Q: What does ML-hybrid DFT (HSE06) give for PrTlCo2H4O8 [Pc] (remark: 4f levels left out)?
A: The predicted band gap E$_g$ is 2.5 eV.